Learned estimates of DFT results for materials that may not exist:

Compound	Symmetry	Case	Method	Remark	Result
La2AlO4	#14	lanthanum antisite on the aluminum site (La_Al), at the chemical potential limit most favorable to the defect	ML-r²SCAN with HSE06 band edges	further charges may be stable	formation energy with Fermi level in mid gap 2.05 eV
potassium orthostannate (K4SnO4)	#2	tin-site vanadium, at the chemical potential limit most favorable to the defect	ML-r²SCAN with HSE06 band edges	further charges may be stable	formation energy with Fermi level in mid gap -1.21 eV
lead selenide (PbSe)	#63	nickel interstitial defect (Ni_i)	an ML model of the study of a defect (r²SCAN+rVV10, against HSE06's band edges)	further charges may be stable	defect's formation energy in mid-gap, under the growth that favours it 1.09 eV
silver indium sulfide (AgInS2)	#33	indium-site gallium (Ga_In)	an ML model of the study of a defect (r²SCAN, against HSE06's band edges)	further charges may be stable	defect's formation energy in mid-gap, under the growth that favours it 0.03 eV
P2S7	P21/c	Br on S's site, in the growth that favours it most	ML-r²SCAN+rVV10 with HSE06 band edges	further charges may be stable	formation energy with Fermi level in mid gap 1.52 eV
CsVSb2	Pbca	Sb vacancy, in the growth that favours it most	ML-r²SCAN+rVV10 with HSE06 band edges	further charges may be stable	formation energy with Fermi level in mid gap 1.51 eV
CsGdMo2O8	#164	native oxygen interstitial (O_i), at the chemical potential limit most favorable to the defect	ML-r²SCAN with HSE06 band edges	further charges may be stable	formation energy with Fermi level in mid gap 2.26 eV
scandium(III) sulfide (Sc2S3)	#2	scandium-site magnesium (Mg_Sc), at the chemical potential limit most favorable to the defect	ML-r²SCAN with HSE06 band edges	further charges may be stable	formation energy with Fermi level in mid gap 0.33 eV
K2VO2(PO4)	#14	vanadium-site molybdenum (Mo_V), at the chemical potential limit most favorable to the defect	ML-r²SCAN with HSE06 band edges	further charges may be stable	formation energy with Fermi level in mid gap -0.36 eV
Bi2In4Te9	#165	bismuth-site vacancy (V_Bi), at the chemical potential limit most favorable to the defect	ML-r²SCAN with HSE06 band edges	further charges may be stable	formation energy with Fermi level in mid gap 0.65 eV
SnMoO5	#60	oxygen-site chlorine (Cl_O), at the chemical potential limit most favorable to the defect	ML-r²SCAN with HSE06 band edges	further charges may be stable	formation energy with Fermi level in mid gap 0.48 eV
NbS2I2	#2	iodine-site vacancy (V_I), at the chemical potential limit most favorable to the defect	ML-r²SCAN+rVV10 with HSE06 band edges	further charges may be stable	formation energy with Fermi level in mid gap 1.63 eV